## ZnTe (110) contacted by Ni2B
ML-r2SCAN with HSE06 band edges results
remark: this method failed a lab check
ΦBn: 1.02 eV

## molybdenum(IV) selenide (MoSe2) in P63/mmc, F substituting for Se (F_Se)
ML-r2SCAN+rVV10 with HSE06 band edges results
remark: further charges may be stable
(−1/0) level relative to the valence band maximum: 1.36 eV

## SnTiBiTlO6 in R3m
ML-r2SCAN meta-GGA results
average lattice thermal conductivity κL at 300 K without isotope scattering (Boltzmann transport equation, r2SCAN): 2.03 W/(m·K)

## Al2GaFeO6 in R3
ML-r2SCAN+U and HSE06 results
static k value: 13.7

## film of Ti0.8Zr0.2O2 on 4H-SiC
ML-r2SCAN with hybrid band edges results
remark: a learned potential made the glass; this method failed a lab check
conduction band discontinuity (Ti0.8Zr0.2O2 relative to 4H-SiC): -0.36 eV

## BaTe (100)/MgSb2O6 (100) interface
ML-r2SCAN+rVV10 with HSE06 band edges results
valence band step from MgSb2O6 to BaTe: 2.67 eV

## Ca2Rb2O3 in I213
ML-r2SCAN meta-GGA results
ε_elec from r2SCAN: 3.01

## amorphous SiO2/HfO2 with an oxide layer of 75% Li and 25% Ca
ML-r2SCAN meta-GGA results
remark: a learned potential made the glass; this method failed a lab check; the HfO2 is largely crystalline
threshold voltage shift: -0.852 V

## interface of Zn0.9375Mg0.0625S0.25Se0.625Te0.125 with GaAsSb (12.5% Sb) grown on Zn0.1875Mg0.8125S(110)
ML-HSE06 + SOC results
remark: this method failed a lab check
valence band step from GaAs0.875Sb0.125 to Zn0.9375Mg0.0625S0.25Se0.625Te0.125: -1.13 eV

## F-43m TiPtGe(110) on P-31m BaSb2O6(11-20)
ML-r2SCAN+rVV10 with HSE06 band edges results
valence band step from BaSb2O6 to TiPtGe: 3.66 eV

## C7H10SrClN2O4 in P-1
ML-HSE06 hybrid DFT results
predicted VBM–CBM gap: 4.95 eV

## Mn2TaZrS2 in P3m1
ML-MS2 results
formation energy from the elements: -0.76 eV/atom

## vanadium metal (V) in Pm-3n, dilute Al impurity
ML-r2SCAN meta-GGA results
solution energy referenced to the solute's elemental chemical potential: -0.69 eV

## a-SiO2/a-HfO2 interface with Tc–Pm oxide interlayer (cation ratio 75:25)
ML-r2SCAN meta-GGA results
remark: a learned potential made the glass; this method failed a lab check; the HfO2 is largely crystalline
threshold voltage shift: -0.309 V

## Ir3N(0001) slab in R-3m
ML-DFT (PBEsol) results
E_surf: 1.65 J/m2

## Sr0.5Pb0.5ZrO3/LaGa0.5In0.5O3 on KTaO3(001)
an ML model of a dielectric-dependent hybrid + SOC results
remark: this method failed a lab check
conduction band step from Sr0.5Pb0.5ZrO3 to LaGa0.5In0.5O3: 0.38 eV